Machine-learning estimates, not calculations

ML-estimated HSE run on zinc-blende GaP, interstitial Ta diffusion, +1 charge state finished: migration barrier = 1.5 eV
ML-r²SCAN run on SiC (space group P63mc), Ti migration by the interstitial mechanism, 4H, charge +4 finished: migration barrier = 2.23 eV
estimated r²SCAN run on rock-salt MgO, interstitial As diffusion, +1 charge state finished: migration barrier = 0.75 eV
ML-HSE run on GaSb (space group F-43m), Sr migration by the vacancy mechanism, zinc-blende, on Ga's site, paired with a vacancy of Ga, charge +2 finished: migration barrier = 1.96 eV
surrogate HSE run on HfO2 (space group P21/c), Lu migration by the vacancy mechanism, monoclinic, on Hf's site, paired with a vacancy of Hf, charge -5 finished: migration barrier = 2.96 eV
ML-estimated HSE run on zircon-type HfSiO4, interstitial B diffusion, +1 charge state finished: migration barrier = 1.29 eV
ML-predicted HSE run on zinc-blende BAs, interstitial Au diffusion, -1 charge state finished: migration barrier = 1.27 eV
ML-estimated HSE run on θ-Al2O3, S–vacancy pair moving on the O sublattice, -2 charge state finished: migration barrier = 4.61 eV